FeSnAs in #129 by ML-HSE06 => estimated band gap 0.00 eV
HgMg2Se3 in #9 by ML-DD-RSH-CAM with spin-orbit coupling => estimated band gap 2.71 eV
V(AsO4)F in #11 by ML-HSE06 => estimated band gap 3.06 eV
Ag2BiSbCl2F2 in P-1 by ML-G0W0 with spin-orbit coupling => estimated band gap 1.40 eV
ScVCl6 in #15 by ML-HSE06 => estimated band gap 2.93 eV
zinc hydrazinecarboxylate in #11 by ML-HSE06 => estimated band gap 6.21 eV
germanium(IV) sulfate in #70 by ML-HSE06 => estimated band gap 5.40 eV
Mg6Zr3Fe2O14 in #1 by ML-HSE06 => estimated band gap 3.32 eV
Rb2KBi2Cl9 in P321 by ML-HSE06 => estimated band gap 3.97 eV
TaO(VO4) in #15 by ML-HSE06 => estimated band gap 3.62 eV
HgH8C2Br3N in P21/m by ML-HSE06 => estimated band gap 3.70 eV
LaLu2V3O12 in P1 by ML-HSE06 => estimated band gap 4.46 eV
C12H8ClTe3 in P-1 by ML-HSE06 => estimated band gap 1.14 eV
Cu9Pd3C4I8Cl24 in #2 by ML-HSE06 => estimated band gap 1.08 eV
Ag2TiSnTe4 in I-42m by ML-HSE06 => estimated band gap 0.93 eV
Rb3NiTiCl9 in #49 by ML-DD-r2SCANH with spin-orbit coupling => estimated band gap 4.56 eV
La2CoS4 in #111 by ML-HSE06 => estimated band gap 1.85 eV
cadmium bromide in #136 by ML-HSE06 => estimated band gap 3.27 eV
Ta2V3Cr15Te40 in #63 by ML-HSE06 with spin-orbit coupling => estimated band gap 0.00 eV
TbCdF4 in #8 by ML-HSE06 (remark: 4f levels left out) => estimated band gap 2.57 eV
Ba2ScZrO6 in #225 by ML-HSE06 => estimated band gap 0.00 eV
Na3Sr4Li33GeP16 in #221 by ML-HSE06 => estimated band gap 1.46 eV
Ba2Mn4Be6SbO15 in Pna21 by ML-HSE06 => estimated band gap 3.33 eV
Sr2HoSbO6 in #225 by ML-HSE06 (remark: 4f levels left out) => estimated band gap 5.57 eV
GaH19Au6C18O9F16 in Ccce by ML-HSE06 => estimated band gap 3.40 eV
ordered Cs1.5K0.5LiAsO4 in #81 by ML-HSE06 => estimated band gap 5.85 eV
AgMg2GaS4 in #31 by ML-evGW0 => estimated band gap 4.14 eV
Ag3SbS3 in R3c by ML-GW (G0W0@r2SCAN) => estimated band gap 1.80 eV
NaGa(SO4)2 in #12 by ML-DD-r2SCANH with spin-orbit coupling => estimated band gap 9.30 eV
La4Sc4Bi2SbAsS4 in #35 by ML-HSE06 => estimated band gap 0.00 eV
C10H20N2O3 in #1 by ML-DD-RSH-CAM with spin-orbit coupling => estimated band gap 9.32 eV
Na3SrSbWO8 in #7 by ML-HSE06 => estimated band gap 4.64 eV